Task: estimate the ML-r²SCAN+rVV10 with HSE06 band edges result for the TiS2/monolayer h-BN junction (remark: this method failed a lab check).
Answer: electron barrier height 3.99 eV

Q: What does an ML model of the study of a defect (r²SCAN, against HSE06's band edges, with one trapped carrier's self-interaction removed) give for a Cu dopant on an Al site in triclinic GaAl3Te6 (space group P1) (remark: further charges may be stable)?
A: The E_form (mid-gap Fermi level, growth conditions favoring the defect) is 0.45 eV.

Task: estimate the ML-r²SCAN result for orthorhombic SrCaHf2O6 (space group Pmn21).
Answer: me* 0.79 mₑ

Task: estimate the ML-r²SCAN result for Tl2Hf6O13 (space group C2/m).
Answer: predicted Eg 3.31 eV

Task: estimate the ML-r²SCAN result for the (210) surface of Ti2ScSb (space group Fm-3m).
Answer: work function φ 3.46 eV

Task: estimate the ML-r²SCAN result for TiNbPd6 (space group P4/mmm).
Answer: E_form -0.48 eV atom⁻¹

Q: What does ML-r²SCAN+rVV10 with HSE06 band edges give for the Al(100)/monolayer MoSi2N4 junction (remark: this method failed a lab check)?
A: The electron barrier height is 0.65 eV.

Task: estimate the ML-r²SCAN+rVV10 with HSE06 band edges result for a CdTe(111)B [F-43m]/MoTe2(0001) [P63/mmc] junction.
Answer: valence-band offset (CdTe minus MoTe2) 0.31 eV

Task: estimate the ML-HSE06 + spin-orbit coupling result for the interface of In0.3125Ga0.6875As0.375Sb0.625 with GaSb, (001) orientation, at the in-plane lattice constant of InP0.875Sb0.125 (remark: this method failed a lab check).
Answer: valence-band offset (In0.3125Ga0.6875As0.375Sb0.625 minus GaSb) -0.19 eV

Task: estimate the ML-r²SCAN+rVV10 result for amorphous W72S21Sn7 oxide (remark: a learned potential made the glass).
Answer: density (d) 4.98 g/cm³

Q: What does ML-r²SCAN+U and HSE06 give for orthorhombic Al7FeO12 (space group P222)?
A: The static εr is 10.6.

Q: What does ML-r²SCAN+rVV10 with HSE06 band edges give for the Os(0001)/monolayer SnSe2 junction (remark: this method failed a lab check)?
A: The electron barrier height is 0.32 eV.

Q: What does ML-r²SCAN+rVV10 give for a film of Rh(111) on V-terminated SrVO3(001) (remark: this method failed a lab check)?
A: The ideal work of separation (W_sep) is 1.93 J/m2.

Task: estimate the ML-HSE06 result for triclinic Ac3LaCr4Cl24 (space group P-1).
Answer: predicted Eg 3.60 eV

Task: estimate the ML-r²SCAN+rVV10 with HSE06 band edges result for a CdS(10-10) [P63mc]/ZnAs2(100) [P21/c] junction.
Answer: valence-band offset (CdS minus ZnAs2) -1.55 eV

Q: What does ML-r²SCAN give for Mn3Ta on amorphous HfO2 (remark: a learned potential made the glass)?
A: The unrelaxed work of separation is 3.14 J/m2.